Approximate values from a learned model for possibly hypothetical materials:

[ML-HSE06] ZrMn₃Po₆ (R3): predicted VBM–CBM gap = 0.00 eV
[ML-HSE06] PtCoCuS₄ (Imma): predicted VBM–CBM gap = 1.24 eV
[ML-HSE06] Ga13H18P4S (P-1): predicted VBM–CBM gap = 3.24 eV
[ML-HSE06] HfBeAs2 (P3m1): predicted VBM–CBM gap = 0.05 eV
[ML-HSE06] MoDyO₄Cl (C2/m) (remark: 4f levels left out): predicted VBM–CBM gap = 3.78 eV
[ML-HSE06] Mn₂Tl₃LiCl₉ (Fm-3m): predicted VBM–CBM gap = 0.16 eV
[ML-QSGW] HgAg₂GeS₄ (I-4): predicted VBM–CBM gap = 1.98 eV
[ML-HSE06] UI₃F (C2/m): predicted VBM–CBM gap = 2.09 eV
[ML-HSEsol] CrPb₁₅Se₁₆ (Im-3m): predicted VBM–CBM gap = 0.04 eV
[ML-HSE06] Cr₂S₂ICl (Pmm2): predicted VBM–CBM gap = 1.20 eV
[ML-HSE06] ScLaBa₃Se₆ (R-3c): predicted VBM–CBM gap = 2.74 eV
[ML-HSE06] baghdadite (ZrCa₃Si₂O₉): predicted VBM–CBM gap = 6.37 eV
[ML-HSE06] Hf₄Te₁₅Rh₆ (I-43m): predicted VBM–CBM gap = 0.61 eV
[ML-DD-RSH-CAM with spin-orbit coupling] RuYO₂ (P6₃/mmc): predicted VBM–CBM gap = 1.25 eV
[ML-HSE06] W₂Mg₃N₆ (I4/mmm): predicted VBM–CBM gap = 0.00 eV
[ML-HSE06] K2AgMnCl6 (P1): predicted VBM–CBM gap = 0.38 eV
[ML-HSE06] C14H11N5 (P-1): predicted VBM–CBM gap = 3.35 eV
[ML-HSE06] Na2ZnB2O5 (C2/c): predicted VBM–CBM gap = 5.38 eV
[ML-HSE06] BKFe2S4 (C2): predicted VBM–CBM gap = 2.41 eV
[ML-DD-r²SCANH with spin-orbit coupling] Al₂Ag₂Te₃Se (Imm2): predicted VBM–CBM gap = 1.94 eV
[ML-DD-r²SCANH with spin-orbit coupling] AlNa₅Se₄ (P2₁/m): predicted VBM–CBM gap = 4.07 eV
[ML-GW (G0W0@r²SCAN)] Zr₂SnO₆ (C2/c): predicted VBM–CBM gap = 5.22 eV
[ML-HSE06] MgZn2Ni2SnP4 (P-3m1): predicted VBM–CBM gap = 0.00 eV
[ML-HSE06] BiLa₆As₅ (C2/m): predicted VBM–CBM gap = 0.00 eV
[ML-HSE06] Gd3NTe3 (P21/c): predicted VBM–CBM gap = 1.75 eV
[ML-HSE06] RhCaKH₆ (F-43m): predicted VBM–CBM gap = 4.34 eV
[an ML model of an optimally tuned hybrid with spin-orbit coupling] ZrHfBa₂Se₆ (Fm-3m): predicted VBM–CBM gap = 0.97 eV
[ML-HSE06] CuLa₂Se (Cmcm): predicted VBM–CBM gap = 0.00 eV
[ML-HSE06] Ga₂Ge₉AuN₁₅ (P2/m): predicted VBM–CBM gap = 1.77 eV
[ML-HSE06] BiBa₂TlS₅ (Cmc2₁): predicted VBM–CBM gap = 1.43 eV
[ML-DD-r²SCANH with spin-orbit coupling] C21H17AsO (P21): predicted VBM–CBM gap = 4.91 eV
[ML-HSE06] FHg₇P₁₆ (Amm2): predicted VBM–CBM gap = 0.00 eV